Rough figures, taken from calculations and perturbed at random

monoclinic HfO2 (space group P21/c), F on the O sublattice in the first coordination shell of the Lu-on-Hf substitution
functional: approximate HSE06
thermodynamic 0/-1 level above the valence band: 6.2 eV

α-Al2O3, nearest-neighbour pair of the Zr-on-Al substitution and a single C atom replacing O
functional: approximate HSE06
remark: C_O–Zr_Al(-2) is lower with its parts further apart; C_O–Zr_Al(-2) has rearranged away from the named sites; the host may rearrange around C_O–Zr_Al(-2); C_O–Zr_Al(-3) has rearranged away from the named sites; the host may rearrange around C_O–Zr_Al(-3)
(-2/-3) level measured from the valence band maximum: 7.72 eV

silicon, Au_Si-S_Si pair
functional: approximate HSE06
location of ε(+1/0) above the valence band edge: 0.96 eV

Hf0.5Zr0.5O2 in hafnia's polar orthorhombic form, with Hf and Zr in alternate (001) planes, Mg_Hf substitution
functional: approximate HSE06
remark: the host may rearrange around Mg_Hf(+1); a lower state of Mg_Hf(+1) may be missing; the host may rearrange around Mg_Hf(0)
position of the +1/0 level above the VBM: 0.75 eV

InGaZnO4 (space group P2/m), first-neighbour pair formed by F at an interstitial site and substitutional Sn on the In site, an ordered alloy
functional: approximate HSE06
remark: Sn_In–F_i(+2) can rearrange into a lower defect; Sn_In–F_i(+1) is lower with its parts further apart; the host may rearrange around Sn_In–F_i(+1); Sn_In–F_i can rearrange into a lower defect
position of the +2/+1 level above the VBM: 0.1 eV

cubic Y2O3 (space group Ia-3), N replacing an O atom paired with Si at an Y site
functional: approximate HSE06
energy of the +4/+3 transition above the valence band top: 1.14 eV

wurtzite GaN (space group P63mc), nearest-neighbour configuration of a single C atom replacing Ga and a single Li atom replacing Ga
functional: approximate HSE06
remark: the host may rearrange around C_Ga–Li_Ga(+2)
ε(+2/+1) − E_V: 0.73 eV

4H-SiC, complex of B on the Si site and a Sc atom occupying a Si site
functional: approximate HSE06
-1/-2 level, VBM-referenced: 0.82 eV

hexagonal BN, carbon in place of one boron atom next to a nitrogen atom occupying a boron site
functional: approximate HSE06
remark: some electrons of C_B–N_B(-2) may be the host's own
transition level above valence band (-1/-2): 4.81 eV